Crystal, Symmetry, System, Functional, Remark, Charge-state transition level (+/0) referenced to the VBM [eV]
ordered Mg0.2Zn0.8Se, "I-4m2, #119", substitutional In on the Mg site (In_{Mg}), ML-HSE06 hybrid DFT, further charges may be stable, 2.54
ZnCO3, R-3c, Ge on Zn's site, ML-HSE06 hybrid DFT, further charges may be stable, 3.34
NaP, P212121, N on P's site, ML-r²SCAN with HSE06 band edges, further charges may be stable, 0.14
argyrodite-type Ag7TaS6, "Pc, #7", substitutional Sr on the Ag site (Sr_{Ag}), ML-HSE06 hybrid DFT, further charges may be stable, 1.68